These calculated values have been blurred a little, so none is exact

approximate HSE run on monoclinic HfO₂ (P2₁/c, No. 14), complex formed by a Lu dopant on a Hf site and a Sc dopant on a Hf site (LuHf–ScHf) finished: pairing energy (Lu_Hf× + Sc_Hf× → (Lu_Hf–Sc_Hf)×, isolated defects minus complex) = 0.19 eV